Sc5Sn3 on In2AsP(001)
functional: ML-r²SCAN
interface energy: -0.93 J/m²